ML-HSE06 on a learned potential's paths predicts that migration of the lanthanum vacancy in lanthanum gadolinium oxide (P3m1) (ion charge: 2, path: the easiest) has a diffusion barrier of 2.4 eV.
ML-HSE06 on a learned potential's paths predicts that Si migration by the vacancy mechanism in Ge3Si (P-4m2) (charge: 2, path: the easiest) has a diffusion barrier of 1.0 eV.
ML-r²SCAN on a learned potential's paths gives oxygen hopping between interstitial positions in terbium copper oxide (Tb2CuO4) (P4/ncc) (ion charge: -2, path: the easiest) a diffusion barrier of 0.9 eV.
ML-r²SCAN+rVV10 on a learned potential's paths gives platinum hopping between interstitial positions in caesium platinide (P63/mmc) (path: the easiest) a diffusion barrier of 0.7 eV.
ML-r²SCAN+rVV10 on a learned potential's paths predicts that Ag migration by the interstitial mechanism in AgCdAlSe3 (P4/nmm) (charge: 1, path: the easiest) has a diffusion barrier of 0.1 eV.
ML-HSE06 on a learned potential's paths predicts that migration of the fluorine vacancy in Zn2BrO4F (C2/c) (ion charge: -1, path: the easiest) has a diffusion barrier of 1.0 eV.
ML-r²SCAN on a learned potential's paths gives migration of the strontium vacancy in tristrontium diphosphide (Pnma) (ion charge: 2, path: the easiest) a diffusion barrier of 0.7 eV.
ML-r²SCAN on a learned potential's paths predicts that V migration by the interstitial mechanism in Ba3V2O8 (R-3m) (charge: 2, path: the easiest) has a diffusion barrier of 1.1 eV.
ML-r²SCAN+rVV10 on a learned potential's paths predicts that migration of the zinc vacancy in chalcopyrite ZnSnSb2 (ion charge: 3, path: the easiest) has a diffusion barrier of 1.5 eV.
ML-r²SCAN on a learned potential's paths predicts that migration of the gallium vacancy in thallium gallium arsenide (TlGa7As4) (Cmmm) (path: the easiest) has a diffusion barrier of 0.8 eV.
ML-HSE06 on a learned potential's paths gives migration of the tin vacancy in barium tin oxide (P63/mmc) (ion charge: 3, path: the easiest) a diffusion barrier of 2.5 eV.
ML-r²SCAN on a learned potential's paths gives migration of the silver vacancy in Pt5AgZn4 intermetallic (P4/mmm) (path: the easiest) a diffusion barrier of 1.1 eV.
ML-r²SCAN+U on a learned potential's paths predicts that migration of the oxygen vacancy in ZnAlMnCs2O5 (Iba2) (ion charge: -2, path: the easiest) has a diffusion barrier of 0.8 eV.
ML-r²SCAN on a learned potential's paths gives migration of the strontium vacancy in Pt3GaAl4Ca3Sr (P63/mmc) (path: the easiest) a diffusion barrier of 1.4 eV.
ML-r²SCAN+rVV10 on a learned potential's paths predicts that migration of the aluminum vacancy in Al4Sb3As (P-43m) (ion charge: 3, path: the easiest) has a diffusion barrier of 1.6 eV.
ML-r²SCAN on a learned potential's paths predicts that migration of the manganese vacancy in TlMn3Hf3Sb3P (Pnma) (path: the easiest) has a diffusion barrier of 1.3 eV.
ML-HSE06 on a learned potential's paths predicts that Se migration by the vacancy mechanism in Cd2SeS (I-42d) (charge: 1, path: the easiest) has a diffusion barrier of 1.2 eV.
ML-r²SCAN on a learned potential's paths predicts that Ni migration by the vacancy mechanism in CuNiPtS4 (Imma) (path: the easiest) has a diffusion barrier of 1.4 eV.
ML-HSE06 on a learned potential's paths gives Mg migration by the interstitial mechanism in Cu2MgTiS4 (P-42m) (charge: 1, path: the easiest) a diffusion barrier of 0.6 eV.
ML-HSE06 on a learned potential's paths gives migration of the oxygen vacancy in calcium tin oxide (Ca3Sn2O7) (Cmcm) (ion charge: -2, path: the easiest) a diffusion barrier of 0.7 eV.
ML-HSE06 on a learned potential's paths predicts that sodium hopping between interstitial positions in Na8SbNb7O24 (R3) (ion charge: 1, path: the easiest) has a diffusion barrier of 0.7 eV.
ML-r²SCAN on a learned potential's paths predicts that migration of the tin vacancy in rhodium tin phosphide (Rh4Sn3P) (Pm) (path: the easiest) has a diffusion barrier of 1.1 eV.
ML-r²SCAN+rVV10 on a learned potential's paths predicts that migration of the sulfur vacancy in HfGeBi2S9 (Imm2) (path: the easiest) has a diffusion barrier of 0.8 eV.
ML-r²SCAN on a learned potential's paths predicts that migration of the tungsten vacancy in strontium aluminum tungsten oxide (Sr3Al2WO9) (P-3m1) (ion charge: 2, path: the easiest) has a diffusion barrier of 3.8 eV.
ML-r²SCAN+rVV10 on a learned potential's paths predicts that migration of the lead vacancy in lead(II) selenide (Fm-3m) (ion charge: 2, path: the easiest) has a diffusion barrier of 1.6 eV.
ML-HSE06 on a learned potential's paths predicts that migration of the holmium vacancy in holmia (Ia-3) (ion charge: 3, path: the easiest) has a diffusion barrier of 2.5 eV.
ML-r²SCAN on a learned potential's paths gives migration of the gallium vacancy in barium iridium gallium germanide (BaIr2GaGe) (P4/nmm) (path: the easiest) a diffusion barrier of 1.8 eV.
ML-r²SCAN on a learned potential's paths predicts that copper hopping between interstitial positions in NiCu3 intermetallic (Pm-3m) (path: the easiest) has a diffusion barrier of 0.2 eV.
ML-HSE06 on a learned potential's paths predicts that migration of the tellurium vacancy in SrSb4Te7 (P-3m1) (ion charge: -2, path: the easiest) has a diffusion barrier of 1.1 eV.
ML-r²SCAN+U on a learned potential's paths gives migration of the sulfur vacancy in palladium chromium sulfide (PdCrS2) (R-3m) (path: the easiest) a diffusion barrier of 1.9 eV.
ML-r²SCAN+rVV10 on a learned potential's paths gives migration of the germanium vacancy in Ge4SeO3 (P-1) (ion charge: 2, path: the easiest) a diffusion barrier of 0.8 eV.
ML-r²SCAN on a learned potential's paths gives migration of the oxygen vacancy in MoSi2O7 (Pnc2) (ion charge: -2, path: the easiest) a diffusion barrier of 0.9 eV.